Machine-learning estimates, not calculations

diamond cubic Si, interstitial Cu adjacent to interstitial Ni; ML-predicted HSE06; binding energy (attraction positive) for Cu_i(0) + Ni_i(0) → Cu_i–Ni_i(0): 0.18 eV
zinc-blende GaP (F-43m), Cl on P's site next to Mg on Ga's site; estimated HSE06; binding energy, neutral complex from neutral partners: 2.57 eV